a-SiSeS (atomic ratio Si:Se:S = 18:68:14)
functional: ML-r²SCAN with HSE06's shift
remark: a learned potential made the glass; this method failed a lab check
predicted E_Tauc: 1.77 eV

monolayer SnO on a TiTe2 electrode
functional: ML-r²SCAN+rVV10 with HSE06 band edges
remark: this method failed a lab check
electron barrier height: 2.67 eV

ScRu2Ga2 (space group #127)
functional: ML-r²SCAN
Drude plasma energy ħΩ_p: 3.37 eV

BP(001)/Nb3Sn interface
functional: ML-r²SCAN with HSE06 band edges
remark: this method failed a lab check
electron barrier height: 1.04 eV

RuPd3O8 (space group #71)
functional: ML-r²SCAN
modulus of rigidity (G): 80 GPa

CdSiMoN3 (space group #2)
functional: ML-r²SCAN
modulus of rigidity (G): 79 GPa

La2Dy3Ge4 (space group P21/c)
functional: ML-r²SCAN
bulk modulus: 69 GPa

ThVTe6 bilayer
functional: ML-r²SCAN+rVV10
remark: this method failed a lab check
W_sep: 0.346 J/m2